Predictions of a model fitted to DFT (not simulated directly).

ML-r2SCAN+rVV10 with HSE06 band edges run on cubic LiCl(100)/cubic ScAuSn(100) heterostructure, lattice match 2 finished: valence-band offset (LiCl minus ScAuSn) = -5.0 eV